* Sr3Al2O6 (space group I4/mmm), (110) surface: ML-r2SCAN E_ads(N) from r2SCAN 1.53 eV
* orthorhombic LaIn4Ge2Pt9W (space group No. 47), (010) facet: ML-RPBE E_ads of OH (RPBE) -0.39 eV
* monoclinic Y5TiN6 (space group No. 12), (100) facet: an ML model of the study of adsorption in HSE06 (starting from r2SCAN's structures) adsorption energy E_ads of H at the HSE06 level -0.39 eV
* tetragonal Zn9Cu6NiRu2 (space group No. 123), (100) facet: ML-r2SCAN E_ads(H) from r2SCAN -0.55 eV